Surrogate-model predictions

When orthorhombic Fe<sub>3</sub>Al<sub>2</sub>Si<sub>4</sub>(010) on top of cubic Al(110) is calculated with ML-predicted r2SCAN+rVV10, the work of separation is 2.59 J/m².
When P-62m Pt2Ge(10-10) on P-3m1 Zr5Te6(11-20) is calculated with ML-predicted r2SCAN+rVV10, the work of separation is 2.59 J/m².
When Fdd2 Ba3P4(010) on R-3 CaSnO3(10-14) is calculated with ML-predicted r2SCAN+rVV10, the work of separation is 0.83 J/m².
We ran ML-predicted r2SCAN+rVV10 on P-3m1 Ho2O2Se(01-11) on R-3 CaPtF6(12-32) and found that its work of separation is 0.93 J/m².
We ran ML-predicted r2SCAN+rVV10 on orthorhombic ScSi(010) on top of monoclinic Hf<sub>2</sub>Te(001) and found that its work of separation is 1.66 J/m².
When hexagonal Ti<sub>3</sub>Al(0001) on top of cubic Ir<sub>2</sub>P(110) is calculated with ML-predicted r2SCAN+rVV10, the work of separation is 4.89 J/m².
When cubic ZrRh<sub>3</sub>(100) on top of tetragonal IrO<sub>2</sub>(101) is calculated with ML-predicted r2SCAN+rVV10, the work of separation is 4.34 J/m².
We ran ML-predicted r2SCAN+rVV10 on orthorhombic CaTiO<sub>3</sub>(100) on top of cubic La<sub>2</sub>Hf<sub>2</sub>O<sub>7</sub>(110) and found that its work of separation is 1.03 J/m².
When Im-3m Nb(110) on Cmcm TiSi2(010) is calculated with ML-predicted r2SCAN+rVV10, the work of separation is 4.49 J/m².
We ran ML-predicted r2SCAN+rVV10 on tetragonal Ta<sub>2</sub>Si(112) on top of cubic YbHg(111) and found that its work of separation is 2.49 J/m².
When orthorhombic Sb<sub>2</sub>Se<sub>3</sub>(101) on top of cubic TbN(100) is calculated with ML-predicted r2SCAN+rVV10, the work of separation is 0.54 J/m².
We ran ML-predicted r2SCAN+rVV10 on P-3m1 ZrTe2(0001) on P-62m TaN(11-20) and found that its work of separation is 0.34 J/m².
When orthorhombic ZnAs(100) on top of cubic BeSe(110) is calculated with ML-predicted r2SCAN+rVV10, the work of separation is 0.4 J/m².
When Cmcm YGe3(010) on Fm-3m Co2FeAl(110) is calculated with ML-predicted r2SCAN+rVV10, the work of separation is 3.62 J/m².
We ran ML-predicted r2SCAN+rVV10 on tetragonal Nb<sub>3</sub>B<sub>2</sub>(100) on top of rhombohedral PdCoO<sub>2</sub>(01-12) and found that its work of separation is 3.64 J/m².
We ran ML-predicted r2SCAN+rVV10 on orthorhombic YScO<sub>3</sub>(100) on top of monoclinic LaTaO<sub>4</sub>(001) and found that its work of separation is 1.63 J/m².
When tetragonal Mn<sub>3</sub>Ga(001) on top of hexagonal MoC(10-10) is calculated with ML-predicted r2SCAN+rVV10, the work of separation is 4.6 J/m².
We ran ML-predicted r2SCAN+rVV10 on cubic BaSnO<sub>3</sub>(100) on top of orthorhombic FeSe<sub>2</sub>(101) and found that its work of separation is 0.73 J/m².
We ran ML-predicted r2SCAN+rVV10 on P63/mmc Cd(0001) on Fd-3m YNi2(111) and found that its work of separation is 2.36 J/m².
When orthorhombic Ir<sub>2</sub>Si(100) on top of hexagonal NbN(10-11) is calculated with ML-predicted r2SCAN+rVV10, the work of separation is 4.94 J/m².
When tetragonal MnGa(001) on top of cubic CoAl(110) is calculated with ML-predicted r2SCAN+rVV10, the work of separation is 4.04 J/m².
We ran ML-predicted r2SCAN+rVV10 on P3221 CaIr2P2(10-10) on F-43m NdPdBi(100) and found that its work of separation is 2.22 J/m².
When Cu(111) on top of Si-terminated Ti<sub>3</sub>SiC<sub>2</sub>(0001) is calculated with ML-predicted r2SCAN+rVV10 (remark: this method has passed no lab check, and failed one on pairs that react), the work of separation is 3.37 J/m².
When cubic YRh<sub>2</sub>(110) on top of cubic PrHg(110) is calculated with ML-predicted r2SCAN+rVV10, the work of separation is 3.1 J/m².
When trigonal Ta<sub>2</sub>C(10-10) on top of tetragonal IrO<sub>2</sub>(110) is calculated with ML-predicted r2SCAN+rVV10, the work of separation is 5.81 J/m².
When rhombohedral Ni<sub>3</sub>Se<sub>2</sub>(10-11) on top of cubic BeTe(110) is calculated with ML-predicted r2SCAN+rVV10 (remark: this method failed a lab check: work of separation), the work of separation is 0.37 J/m².
When cubic InAs(111)A on top of cubic GaSb(111)A is calculated with ML-predicted r2SCAN+rVV10, the work of separation is 1.53 J/m².
We ran ML-predicted r2SCAN+rVV10 on trigonal ZrSe<sub>2</sub>(0001) on top of cubic PbSe(111) and found that its work of separation is 0.3 J/m².
When Ta(110) on top of Ti-terminated PbTiO<sub>3</sub>(100) is calculated with ML-predicted r2SCAN+rVV10 (remark: this method failed a lab check: a work of adhesion's change between two substrates), the work of separation is 2.69 J/m².
When CoAl(110) on KTaO3(110) (cubic perovskite structure) is calculated with ML-predicted r2SCAN+rVV10 (remark: this method failed a lab check: a work of adhesion's change between two substrates), the work of separation is 1.08 J/m².
When orthorhombic CaAg(001) on top of hexagonal VP(10-10) is calculated with ML-predicted r2SCAN+rVV10, the work of separation is 1.8 J/m².
When Cu(111) on top of ReB<sub>2</sub>(10−10) is calculated with ML-predicted r2SCAN+rVV10 (remark: this method has passed no lab check, and failed one on pairs that react), the work of separation is 3.94 J/m².